Machine-learning estimates for real and hypothetical materials (not calculations).

ML-r²SCAN shifted to the HSE06 gap predicts that monoclinic F7Li2Nb (space group #14) has an optical birefringence (λ → ∞) of 0.0196.
ML-r²SCAN+U+rVV10 shifted to the HSE06 gap gives hexagonal Cl3TlV (space group #194) an optical birefringence (λ → ∞) of 0.032.
ML-r²SCAN+rVV10 shifted to the HSE06 gap predicts that orthorhombic K3S4Ta (space group #62) has an optical birefringence (λ → ∞) of 0.0179.
ML-r²SCAN+rVV10 shifted to the HSE06 gap predicts that RbCu2Br2I (space group P21/c) has an optical birefringence (λ → ∞) of 0.042.
ML-r²SCAN+rVV10 shifted to the HSE06 gap gives monoclinic RaSe6Ta2 (space group #12) an optical birefringence (λ → ∞) of 0.47.
ML-r²SCAN+U shifted to the HSE06 gap predicts that tetragonal F5InRuTl (space group #82) has an optical birefringence (λ → ∞) of 0.049.
ML-r²SCAN shifted to the HSE06 gap gives monoclinic CeK3Na2O6 (space group #14) an optical birefringence (λ → ∞) of 0.0263.
ML-r²SCAN+rVV10 shifted to the HSE06 gap predicts that monoclinic B2F8Ge (space group #5) has an optical birefringence (λ → ∞) of 0.034.
ML-r²SCAN shifted to the HSE06 gap predicts that orthorhombic GaLa2O6Sc (space group #21) has an optical birefringence (λ → ∞) of 0.031.
ML-r²SCAN+U+rVV10 shifted to the HSE06 gap predicts that monoclinic Al2Cl6La (space group #5) has an optical birefringence (λ → ∞) of 0.082.
ML-r²SCAN shifted to the HSE06 gap gives monoclinic IO9SmZr2 (space group #15) an optical birefringence (λ → ∞) of 0.063.
ML-r²SCAN+rVV10 shifted to the HSE06 gap predicts that trigonal AtClLi2 (space group #156) has an optical birefringence (λ → ∞) of 0.0150.